Surrogate-model predictions

C [Fd-3m], Mo migration by the interstitial mechanism, diamond-cubic, charge +2; ML-r²SCAN; migration barrier 3.38 eV